ZrTiZnNiPd₄ (P4/nmm, tetragonal)
functional: ML-r2SCAN
imaginary part of the interband dielectric function at 1.5 eV: 24.4

AuW₂In (P4/mmm, tetragonal)
functional: ML-r2SCAN
imaginary part of the interband dielectric function at 1.5 eV: 25.8

BeTi₄Ir₅ (P4/mmm, tetragonal)
functional: ML-r2SCAN
imaginary part of the interband dielectric function at 1.5 eV: 19.1

Mn₁₅Au (Pma2, orthorhombic)
functional: ML-r2SCAN
imaginary part of the interband dielectric function at 1.5 eV: 19.6

Ca3TiZn6Co6Ni8 (C2/c)
functional: ML-r2SCAN
imaginary part of the interband dielectric function at 1.5 eV: 29.7

NbZn₂In (P4/mmm, tetragonal)
functional: ML-r2SCAN
imaginary part of the interband dielectric function at 1.5 eV: 12.6

TaNb₃W₂Mo₆ (Immm, orthorhombic)
functional: ML-r2SCAN
imaginary part of the interband dielectric function at 1.5 eV: 30.5

Sr₆Tb₆Mg₂Pt₃Rh (Cm, monoclinic)
functional: ML-r2SCAN
imaginary part of the interband dielectric function at 1.5 eV: 17.5

MnCo₃N (Pm-3m, cubic)
functional: ML-r2SCAN
imaginary part of the interband dielectric function at 1.5 eV: 15.6

Ca2Co3B6 (C2/c)
functional: ML-r2SCAN
imaginary part of the interband dielectric function at 1.5 eV: 23.9

PrNdSi (I4/mmm, tetragonal)
functional: ML-r2SCAN
imaginary part of the interband dielectric function at 1.5 eV: 21.4

KCu₂Ag₂Sb₂ (P3, trigonal)
functional: ML-r2SCAN
imaginary part of the interband dielectric function at 1.5 eV: 6.18

Ta3FeGe7 (Cmcm)
functional: ML-r2SCAN
imaginary part of the interband dielectric function at 1.5 eV: 29.9

SrPd2Zn9 (Pm-3m)
functional: ML-r2SCAN
imaginary part of the interband dielectric function at 1.5 eV: 25.7

La₂In₄AgZn₃ (P-4m2, tetragonal)
functional: ML-r2SCAN
imaginary part of the interband dielectric function at 1.5 eV: 25.7

Sr₃YS₄ (Cmmm, orthorhombic)
functional: ML-r²SCAN+rVV10
imaginary part of the interband dielectric function at 1.5 eV: 0.443